Machine-learning estimates, not calculations

With ML-predicted HSE06, we obtain for Bi on C's site next to O on C's site in C in Fd-3m a defect-pair binding energy for Bi_C(+1) + O_C(0) → Bi_C–O_C(+1) of 4.03 eV.
With ML-HSE06, we obtain for Co(i), q = +2 in InGaAs2 in P-4m2 (ordered zinc-blende) a hopping barrier for long-range diffusion of 0.49 eV.
With ML-predicted HSE06, we obtain for Sr at an In site paired with a F_i interstitial in bixbyite In2O3 in Ia-3 (remark: shallow levels aren't counted) a ε(0/-1) above the valence band maximum of 0.89 eV.
Calculations on Fe_int^+2 in ZnTe in F-43m (zinc-blende) with ML-predicted HSE06 yield a migration enthalpy of 0.61 eV.
With ML-HSE06, we obtain for the first-neighbour pair formed by the Na interstitial and substitutional Al on the Hf site in HfO2 in Pca21 an energy released by the reaction Al_Hf(-1) + Na_i(-1) → Al_Hf–Na_i(-2) of 0.38 eV.
Calculations on Y on Zr's site next to a vacancy of Hf in HfZrO4 in Pc (an ordered alloy) with surrogate HSE06 yield a complex binding energy with E_F at the host's own trapped hole's level of 1.23 eV.
Calculations on a complex of an O vacancy and a C interstitial in wurtzite ZnO with surrogate HSE06 yield a binding energy (positive if they attract) (v_O(0) + C_i(0) → v_O–C_i(0)) of 1.08 eV.
Calculations on the nearest-neighbour configuration of In substituting for Zr and Nb at a site normally held by Zr in monoclinic ZrO2 with ML-HSE06 (remark: shallow levels aren't counted) yield a transition level above valence band (-1/-2) of 4.63 eV.